ML-r2SCAN+rVV10 gives Ca₄Zn₁₅Sb₂As₆S₃₁ (I4̄2d, #122) a shear elastic modulus of 19.2 GPa.
ML-DFT-r2SCAN predicts that GaTaON glass (40.3 at.% Ga, 3 at.% Ta, 34 at.% O and 22.7 at.% N) (remark: a learned potential made the glass) has a predicted band gap Eg including band-tail states of 2.40 eV.
ML-DFT-r2SCAN predicts that Rh2IF5 (Cmmm) has an optical dielectric constant calculated with r2SCAN of 5.29.
ML-DFT-r2SCAN predicts that Ca2ScInO5 (C2) has an electronic contribution to the dielectric constant of 3.88.